Estimates for ideal, clean interfaces

We ran ML-r2SCAN+rVV10 on R-3m Pt2Te3(0001) on Cmcm TiSi2(001) and found that its work of interfacial separation is 0.85 J/m^2. When I4/mcm Mo2B(211) on Pm-3m Pd3Sn(100) is calculated with ML-r2SCAN+rVV10, the work of interfacial separation is 4.07 J/m^2. We ran ML-r2SCAN+rVV10 on the Ba3SnO(110) [Pm-3m]/PrSF(001) [P4/nmm] interface (remark: this method failed a lab check: work of separation) and found that its work of interfacial separation is 0.67 J/m^2. When the rhodium(111) [Fm-3m]/bismuth(0001) [R-3m] interface is calculated with ML-r2SCAN+rVV10, the work of interfacial separation is 1.58 J/m^2. We ran ML-r2SCAN+rVV10 on the LaRu2(111) [Fd-3m]/beryllium oxide (0001)B [P6_3mc] interface (remark: this method failed a lab check: work of separation) and found that its work of interfacial separation is 2.22 J/m^2. We ran ML-r2SCAN+rVV10 on cerium(001) on rutile-type osmium dioxide (110) (remark: this method has passed no lab check, and failed one on pairs that react) and found that its work of separation (WoS) is 5.34 J/m^2. When the yttrium dihydride (111) [Fm-3m]/LiPd(0001) [P-6m2] interface is calculated with ML-r2SCAN+rVV10, the work of interfacial separation is 2.54 J/m^2. When the potassium bromide (100) [Fm-3m]/bismuth orthosilicate (100) [I-43d] interface is calculated with ML-r2SCAN+rVV10, the work of interfacial separation is 0.51 J/m^2. When the lanthanum monosulfide (100) [Fm-3m]/PtSb(10-10) [P6_3/mmc] interface is calculated with ML-r2SCAN+rVV10, the work of interfacial separation is 1.48 J/m^2. We ran ML-r2SCAN+rVV10 on P63/mmc Ru(10-10) on F-43m CuCl(110) (remark: this method failed a lab check: work of separation) and found that its work of interfacial separation is 1.86 J/m^2. We ran ML-r2SCAN+rVV10 on the LiGa(111) [Fd-3m]/Ru7B3(0001) [P6_3mc] interface and found that its work of interfacial separation is 3.29 J/m^2. We ran ML-r2SCAN+rVV10 on the barium zincate (10-10) [P3_121]/palladium tetrafluoride (110) [Fdd2] interface and found that its work of interfacial separation is 2.91 J/m^2. We ran ML-r2SCAN+rVV10 on the tantalum dioxide (100) [P4_2/mnm]/osmium(0001) [P6_3/mmc] interface and found that its work of interfacial separation is 2.25 J/m^2. We ran ML-r2SCAN+rVV10 on P63/mmc Co(10-11) on Pm-3m TiRu(100) and found that its work of interfacial separation is 4.78 J/m^2. We ran ML-r2SCAN+rVV10 on the SmRh(111) [Pm-3m]/niobium diselenide (0001) [P6_3/mmc] interface and found that its work of interfacial separation is 2.18 J/m^2. We ran ML-r2SCAN+rVV10 on the niobium phosphide (001) [I4_1md]/distrontium silicide (100) [Pnma] interface (remark: this method failed a lab check: work of separation) and found that its work of interfacial separation is 2.17 J/m^2. We ran ML-r2SCAN+rVV10 on iridium(001) on B-terminated CuAl2-type dimolybdenum boride (001) (remark: this method has passed no lab check, and failed one on pairs that react) and found that its work of separation (WoS) is 5.52 J/m^2. When the LaMg(111) [Pm-3m]/ZrRu(100) [Pm-3m] interface is calculated with ML-r2SCAN+rVV10, the work of interfacial separation is 3.8 J/m^2. When the chromium aluminum carbide (0001) [P6_3/mmc]/cadmium diarsenide (110) [I4_122] interface is calculated with ML-r2SCAN+rVV10 (remark: this method failed a lab check: work of separation), the work of interfacial separation is 3.01 J/m^2. We ran ML-r2SCAN+rVV10 on the PtCoO2(0001) [R-3m]/YCu5(0001) [P6/mmm] interface and found that its work of interfacial separation is 5.98 J/m^2. When the silicon nitride (10-10) [P6_3/m]/ruthenium diphosphide (010) [Pnnm] interface is calculated with ML-r2SCAN+rVV10, the work of interfacial separation is 1.83 J/m^2. When the Pt2Ge(11-21) [P-62m]/magnesium orthosilicate (100) [Pnma] interface is calculated with ML-r2SCAN+rVV10 (remark: this method failed a lab check: work of separation), the work of interfacial separation is 1.14 J/m^2. When Ia-3 Lu2O3(110) on Fd-3m C(110) is calculated with ML-r2SCAN+rVV10, the work of interfacial separation is 1.45 J/m^2. When the zirconium diboride (10-11) [P6/mmm]/Co2FeAl(110) [Fm-3m] interface is calculated with ML-r2SCAN+rVV10, the work of interfacial separation is 3.94 J/m^2.